Surrogate-model predictions

Crystal  Functional  Remark  W<sub>sep</sub> [J/m²]
Cmcm YSi(010)/P4<sub>2</sub>/mnm Ti<sub>2</sub>N(110) stack  ML-r²SCAN+rVV10  -  2.04
I4<sub>1</sub>/amd CaCrO<sub>4</sub>(100)/P6<sub>3</sub>mc CdSe(10-10) stack  ML-r²SCAN+rVV10  -  0.34
Cmcm Pd3S(001) on R-3 ZnPdF6(01-12)  ML-r²SCAN+rVV10  this method failed a lab check: work of separation  1.58
Fd-3m LiGa(100)/Ibam SiS<sub>2</sub>(010) stack  ML-r²SCAN+rVV10  this method failed a lab check: work of separation  0.26
R-3m Ti<sub>5</sub>Al<sub>2</sub>C<sub>3</sub>(0001)/Fm-3m Ir(100) stack  ML-r²SCAN+rVV10  -  6.65
Fm-3m Au(111) on Im-3m W(110)  ML-r²SCAN+rVV10  -  4.11
Pnnm InS(100)/P4/nmm Bi<sub>2</sub>OS<sub>2</sub>(001) stack  ML-r²SCAN+rVV10  -  0.33
Pm-3m Ti<sub>3</sub>AlN(110)/P2<sub>1</sub>3 OsSi(110) stack  ML-r²SCAN+rVV10  this method failed a lab check: work of separation  5.1
P4<sub>2</sub>/nmc Nb<sub>4</sub>O<sub>5</sub>(201)/P2<sub>1</sub>/c Ag<sub>2</sub>SiS<sub>3</sub>(10-1) stack  ML-r²SCAN+rVV10  this method failed a lab check: work of separation  0.95
VSi-ended V<sub>3</sub>Si(001) covered by Co(0001)  ML-r²SCAN+rVV10  this method has passed no lab check, and failed one on pairs that react  4.69
P6<sub>3</sub>/mmc Co(0001)/C2/c Ba<sub>2</sub>ZnO<sub>3</sub>(001) stack  ML-r²SCAN+rVV10  this method failed a lab check: work of separation  1.15
Fd-3m LaPt<sub>2</sub>(111)/Fm-3m Au(111) stack  ML-r²SCAN+rVV10  -  2.72
Cmcm HfSi<sub>2</sub>(021)/P6<sub>3</sub>/mmc LaSeF(0001) stack  ML-r²SCAN+rVV10  this method failed a lab check: work of separation  0.68
Im-3m Ta(110)/R-3m Pt<sub>3</sub>Te<sub>4</sub>(0001) stack  ML-r²SCAN+rVV10  -  2.22
MgO(001) covered by RuAl(110)  ML-r²SCAN+rVV10  this method failed a lab check: a work of adhesion's change between two substrates  0.95